Values estimated by a neural network:

CuCaN2O7 (P21/c), (001) slab, from the bulk band edges by ML-HSE06 -> ionization potential 8.85 eV
Be3ZnTe4 (P-43m), (210) slab, from the bulk band edges by ML-HSE06 -> ionization potential 5.68 eV